Estimates for ideal, clean interfaces

When P63/mmc Be(0001) on I4/mcm Mo5Si3(110) is calculated with ML-predicted r²SCAN+rVV10, the work of separation is 4.04 J/m². When Pnma Pt2Ge3(100) on Fm-3m RbH(110) is calculated with ML-predicted r²SCAN+rVV10 (remark: this method failed a lab check: work of separation), the work of separation is 1.28 J/m².